Machine-learning estimates, not calculations

Formula  Symmetry  Case  Functional  Result
Al2O3  R-3c  interstitial Ga diffusion, corundum, charge -1  surrogate r2SCAN  migration energy 1.58 eV
bixbyite Sc2O3  -  interstitially diffusing La in the +3 charge state  ML-r2SCAN  energy barrier for diffusion (excluding formation) 2.31 eV
In2O3  -  +1 state of the Ru interstitial, bixbyite  ML-r2SCAN  energy barrier for diffusion (excluding formation) 1.28 eV
Ag  -  Zn substituting Ag and migrating via a Ag vacancy, fcc  ML-r2SCAN  rate-limiting migration barrier 0.59 eV